# Approximate values from a learned model for materials that may not exist

Within ML-DFT (r2SCAN), ScMg₆Ag₂ [P4/mmm, #123] is found to have an absorption cross section per particle volume (C_abs/V) for a small sphere immersed in water, 400 to 700 nm of 11.7 μm²/μm³.
Within ML-DFT (r2SCAN), Mg₃Al₂In₂ [C2/m, #12] is found to have a real part of the dielectric constant at a wavelength of 633 nm of -35.0.